Surrogate-model predictions

compound & functional & remark & result \\
\hline
ScAs(100) covered by Pd(100) & surrogate r2SCAN+rVV10 & - & separation work 3.26 J m⁻² \\
Sr₂TiO₄(110) covered by RhTe(10-10) & surrogate r2SCAN+rVV10 & this method failed a lab check: work of separation & separation work 0.41 J m⁻² \\
WSi₂(101) covered by Ta(110) & surrogate r2SCAN+rVV10 & - & separation work 4.52 J m⁻² \\
Pm-3m K3AuO(110) on P63mc MgTe(11-20) & surrogate r2SCAN+rVV10 & - & separation work 0.21 J m⁻² \\
Hf₃Si₂(110) covered by CuAu(001) & surrogate r2SCAN+rVV10 & - & separation work 4.34 J m⁻² \\
Ni₃C(01-12) covered by Ca(110) & surrogate r2SCAN+rVV10 & - & separation work 2.87 J m⁻² \\
IrO₂(100) covered by cubic TaN(100) & surrogate r2SCAN+rVV10 & - & separation work 4.59 J m⁻² \\
GdGaO₃(001) covered by Ca₂SnO₄(010) & surrogate r2SCAN+rVV10 & - & separation work 2.5 J m⁻² \\
Os(0001) covered by tetragonal MoO₂(001) & surrogate r2SCAN+rVV10 & - & separation work 2.26 J m⁻² \\
Im-3m Mo(100) on Fd-3m LaRh2(110) & surrogate r2SCAN+rVV10 & - & separation work 4.21 J m⁻² \\
AlTi₄N₃(0001) covered by LaPt₂(110) & surrogate r2SCAN+rVV10 & - & separation work 4.05 J m⁻² \\
NbTe₂(10-1) covered by TiAl(001) & surrogate r2SCAN+rVV10 & - & separation work 2.11 J m⁻² \\
LaSF(001) covered by FeP₂(101) & surrogate r2SCAN+rVV10 & - & separation work 1.22 J m⁻² \\
BaO(100) covered by YN(100) & surrogate r2SCAN+rVV10 & - & separation work 0.58 J m⁻² \\
TiAlN₂(001) [rock salt (100)] covered by Ag₂F(01-11) & surrogate r2SCAN+rVV10 & - & separation work 2.45 J m⁻² \\
PbSe(110) covered by Ga(111) & surrogate r2SCAN+rVV10 & this method failed a lab check: work of separation & separation work 0.93 J m⁻² \\
Im-3m Mo(100) on I4/mcm W5Si3(110) & surrogate r2SCAN+rVV10 & - & separation work 4.93 J m⁻² \\
P-3m1 Ag2BaS2(10-11) on P63/mmc WS2(0001) & surrogate r2SCAN+rVV10 & - & separation work 0.45 J m⁻² \\
Pt₂Si(100) covered by La₂BiO₂(103) & surrogate r2SCAN+rVV10 & - & separation work 1.71 J m⁻² \\
LaScO₃(100) covered by NbB(010) & surrogate r2SCAN+rVV10 & this method failed a lab check: work of separation & separation work 2.44 J m⁻² \\
monoclinic BiVO₄(010) covered by CaZnF₄(001) & surrogate r2SCAN+rVV10 & - & separation work 1.3 J m⁻² \\
tetragonal BaTiO₃(210) covered by Sr₂NI(10-14) & surrogate r2SCAN+rVV10 & - & separation work 2.15 J m⁻² \\
Pm-3m Ti3InN(111) on R-3m Bi(0001) & surrogate r2SCAN+rVV10 & - & separation work 1.36 J m⁻² \\
TeO₂(100) covered by InBO₃(10-14) & surrogate r2SCAN+rVV10 & - & separation work 0.76 J m⁻² \\
CuAl₂(101) covered by Gd₂BiO₂(001) & surrogate r2SCAN+rVV10 & - & separation work 2.01 J m⁻² \\
SrMg₂N₂(0001) covered by BP(111)B & surrogate r2SCAN+rVV10 & - & separation work 2.86 J m⁻² \\
V(110) coating on V₂C(111) & surrogate r2SCAN+rVV10 & this method has passed no lab check, and failed one on pairs that react & ideal work of separation (W_sep) 4.82 J m⁻² \\
Pd₁₃Te₃(100) covered by Al(100) & surrogate r2SCAN+rVV10 & - & separation work 3.92 J m⁻² \\
Nb(110) coating on Pd₂Si(0001) & surrogate r2SCAN+rVV10 & this method has passed no lab check, and failed one on pairs that react & ideal work of separation (W_sep) 3.76 J m⁻² \\
Fm-3m Al(111) on Pnma SnSe(100) & surrogate r2SCAN+rVV10 & this method failed a lab check: work of separation & separation work 0.59 J m⁻² \\
NbB(111) covered by PtGe(001) & surrogate r2SCAN+rVV10 & - & separation work 3.09 J m⁻² \\
ferroelectric orthorhombic ZrO₂(110) covered by BaI₂(100) & surrogate r2SCAN+rVV10 & - & separation work 0.48 J m⁻² \\